Calculated results with some random noise added

A single Al atom replacing Si next to Al occupying one Si site in 4H-SiC was studied in approximate HSE06, where its position of the -1/-2 level above the VBM equals 0.56 eV.